compound; space group; system; method; median relaxation time τ of the heat carriers [ps]
BaSrCa2F8; I-4; at 300 K; ML-r2SCAN; 3.3